## AgCd₂GaO₄ (I4̄2m), (101) face, from the bulk band edges
ML-HSE06 results
ionization potential: 6.49 eV

## Fm-3m Pt(100) on P-3m1 BaMg2P2(0001)
ML-r2SCAN+rVV10 with HSE06 band edges results
remark: this method failed a lab check
electron barrier: 0.35 eV

## Sc4Rh2Zn (P-6)
ML-r²SCAN results
shear modulus: 29.5 GPa

## SiIn₃(100) (Imma) with a hexagonal CdSe(101̄0) overlayer
ML-r2SCAN+rVV10 with HSE06 band edges results
valence offset (film less substrate): -0.96 eV